Estimates for ideal, clean interfaces

Crystal & Functional & Remark & Work of separation [J/m²] \\
\hline
cubic BAs (100) deposited on cubic InSb (100) & ML-estimated r²SCAN+rVV10 & - & 1.1 \\
P21/c LaTaO4(001) on P63mc AlN(11-20) & ML-estimated r²SCAN+rVV10 & - & 1.5 \\
body-centered cubic K (100) deposited on orthorhombic Rh$_{2}$O$_{3}$ (100) & ML-estimated r²SCAN+rVV10 & this method failed a lab check: work of separation & 1.5 \\
Immm Nb3B4(001) on Fm-3m TiC(100) & ML-estimated r²SCAN+rVV10 & - & 3.5 \\